Compound	Symmetry	Functional	Result
orthorhombic Zr4PaGdO12	Immm	ML-r2SCAN shifted to the HSE06 gap	onset of direct absorption at 1 per μm 5.1 eV
monoclinic Sc2Ir2Si3Al	Cm	ML-DFT (r2SCAN)	interband ε2 (3 eV) 15